Predictions of a model fitted to DFT:

Formula, Theory, Estimated band gap Eg of In₀.₅Ga₀.₅As₀.₅Sb₀.₅ [eV]
interface of In₀.₅Ga₀.₅As₀.₅Sb₀.₅ with In₀.₆₈₇₅Al₀.₁₈₇₅Ga₀.₁₂₅As on a (001) GaAs₀.₉₃₇₅Sb₀.₀₆₂₅ substrate, ML-HSE06+SOC, 0.420